formula  space group  functional  stiffness coefficient c$_{33}$ [GPa]
GaMoO$_{4}$  I4$_{1}$md, tetragonal  ML-r²SCAN+U  398
SrRhAl$_{4}$Si$_{2}$  P4/mmm, tetragonal  ML-DFT-r2SCAN  172
SrFePdSn$_{5}$  Imm2, orthorhombic  ML-DFT-r2SCAN  92
ZnRu4Al15  P4/mmm  ML-DFT-r2SCAN  229
ZrVO$_{4}$F  C2/m, monoclinic  ML-DFT-r2SCAN  242
AgWO$_{2}$(PO$_{4}$)  C2/c, monoclinic  ML-DFT-r2SCAN  86
NaPt$_{2}$S$_{3}$  P-1, triclinic  ML-DFT-r2SCAN  57
Nb$_{4}$Mo$_{7}$Au$_{6}$Si$_{20}$  I4/mmm, tetragonal  ML-DFT-r2SCAN  347
V$_{8}$Pt$_{3}$Te  P4/mmm, tetragonal  ML-DFT-r2SCAN  216
TaTiMn$_{16}$  Pmn2$_{1}$, orthorhombic  ML-DFT-r2SCAN  178
Cu$_{8}$Sn  I4/mmm, tetragonal  ML-DFT-r2SCAN  173
LaCoGeN  P4/nmm, tetragonal  ML-DFT-r2SCAN  259
V5Cr4Ru  P4/mmm  ML-DFT-r2SCAN  321
Mn$_{7}$(AsO$_{4}$)$_{6}$  P-1, triclinic  ML-r²SCAN+U  140
trigonal Bi<sub>4</sub>CeHf<sub>3</sub>  P3m1  ML-DFT-r2SCAN  119
YSc$_{2}$CaPt  P4/mmm, tetragonal  ML-DFT-r2SCAN  85